# Estimates from a network trained on simulations for materials that may not exist (not simulated directly)

formula	symmetry	theory	mean imaginary part of the interband dielectric function from 800 to 2500 nm
Bi6HAuS4	P-3m1	ML-r2SCAN+rVV10	17